Estimates, from a fitted model

# ML-estimated formation enthalpy [eV/atom]; ML-estimated average volume per atom [Å^3]; ML-estimated highest optical phonon frequency [THz]
Hg5Ni2: 0.00 18.57 6.0
Ge3Rh5: -0.52 14.03 8.7
NbTe4ClF10 (P21/c, monoclinic): -2.0 19.22 18
B26H12S8: -0.22 11.84 96
C8F7: -0.8 12.37 49
AgYbF4: -3.2 13.47 14
ferric iodide: -0.30 35.6 6.4
Cd2LaS4 (P21/m, monoclinic): -1.4 23.6 10
Al4Cr: -0.14 15.18 12
hafnium monophosphide: -1.4 17.66 11
Ba0.76Sr0.24MoO4: -2.7 16.06 27
Ag6Nb4Mo3O22: -1.9 13.20 28
B5Rh4: -0.33 9.75 21
Cs4BiAsCl12: -1.6 31.5 10
Yb3As14: -0.50 22.2 7.5
AsTa3O9: -2.7 12.53 30
ZnO0.9S0.1: -1.7 12.78 17
RbCaPH12O10: -1.6 10.04 95
KPrCl4: -2.6 28.0 7.2
La4Si23: -0.20 20.2 14
Sr4CeBe3Ru2O13: -2.7 12.04 27
CoC2: 0.29 8.31 30
Hf2Ru: -0.54 18.89 5.9
RbBrCl2: -1.2 32.2 9.7